# Neural-network predictions for real and hypothetical materials (not simulated directly)

* In1 Li1 Se2 [I-42d], Li vacancy: ML-r2SCAN with HSE06 band edges (remark: further charges may be stable) (0/−) defect level above the top of the valence band 0.58 eV
* Re3 S6 Tl2 [C2/c], Tl vacancy: ML-hybrid DFT (HSE06) (remark: further charges may be stable) (0/−) defect level above the top of the valence band 0.03 eV
* Ag2 Rb1 Se4 V1 [Ama2], Sb at the Se position: ML-hybrid DFT (HSE06) (remark: further charges may be stable) (0/−) defect level above the top of the valence band 0.73 eV
* ordered GeSe0.75S0.25 [P-1], N at the S position: ML-hybrid DFT (HSE06) (remark: further charges may be stable) (0/−) defect level above the top of the valence band 0.15 eV
* Al2 N4 Ti1 Zn1 [I-42m], Li at the Zn position: ML-r2SCAN with HSE06 band edges (remark: further charges may be stable) (0/−) defect level above the top of the valence band 0.74 eV
* P10 Zn7 [Fdd2], N at the P position: ML-hybrid DFT (HSE06) (remark: further charges may be stable) (0/−) defect level above the top of the valence band 1.86 eV
* LiBeN [P21/c], Al on Be's site: ML-r2SCAN with HSE06 band edges (remark: further charges may be stable) (0/−) defect level above the top of the valence band 3.33 eV
* ordered GaAs0.25P0.75 [P-43m], Sn at the Ga position: ML-DD-RSH-CAM (remark: further charges may be stable) (0/−) defect level above the top of the valence band 2.13 eV
* As3 Mg2 P1 Sn2 [C2], Ni at the Sn position: ML-r2SCAN+rVV10 with HSE06 band edges (remark: further charges may be stable) (0/−) defect level above the top of the valence band 0.58 eV
* beta-Mg3Sb2, Sb vacancy: ML-hybrid DFT (HSE06) (remark: further charges may be stable) (0/−) defect level above the top of the valence band 1.48 eV
* Al2 Ge1 N4 Zn1 [I-42m], Mg at the Al position: ML-hybrid DFT (HSE06) (remark: further charges may be stable) (0/−) defect level above the top of the valence band 0.57 eV
* Be1 Cd1 Te2 [I-42d], Li at the Cd position: ML-r2SCAN+rVV10 with HSE06 band edges (remark: further charges may be stable) (0/−) defect level above the top of the valence band 0.09 eV